Estimates for ideal, clean interfaces

Calculations on Fm-3m Pb(111) on Pnma PtGe(001) with estimated r2SCAN+rVV10 yield an ideal work of separation (W_sep) of 1.48 J/m^2.